Within ML-r2SCAN+rVV10, monolayer GeSe on Cd(10-10) is found to have a W$_{ad}$ (unrelaxed) of 0.55 J/m2. Within ML-r2SCAN+rVV10, monolayer α-In$_2$Se$_3$ (tetrahedral In down) on a W(100) electrode is found to have a W$_{ad}$ (unrelaxed) of 5.56 J/m2.